Cs3GeK3S6Se5Si3 [Cc] by ML-r2SCAN+rVV10 => static k value 7